Estimated by a model fitted to DFT

At the surrogate HSE06 level, a complex of Na at an interstitial site and Sn at the Ga position in β-gallium oxide (#12) shows a binding energy (positive if they attract) (Sn_Ga(+1) + Na_i(+1) → Sn_Ga–Na_i(+2)) of -0.38 eV. At the surrogate HSE06 level, a complex of F at an interstitial site and Zr at the Ce position in cubic ceria (remark: shallow levels aren't counted) shows a transition level above valence band (0/-1) of 1.07 eV.